Surrogate-model predictions

* ScPd3(110) (Pm-3m)/TiIr3(110) (Pm-3m) interface: ML-estimated r2SCAN+rVV10 work per unit area to separate the interface into two free surfaces 5.57 J m⁻²
* InN(11-20) (P6_3mc)/LaCuO2(01-12) (R-3m) interface: ML-estimated r2SCAN+rVV10 work per unit area to separate the interface into two free surfaces 1.04 J m⁻²
* Fm-3m NdTe(100) on Pm-3m YMg(110): ML-estimated r2SCAN+rVV10 work per unit area to separate the interface into two free surfaces 1.21 J m⁻²
* Ti(0001) coating on ZrSiO4(101): ML-estimated r2SCAN+rVV10 (remark: this method failed a lab check: a work of adhesion's change between two substrates) reversible work per unit area to separate the interface into two free surfaces 2.48 J m⁻²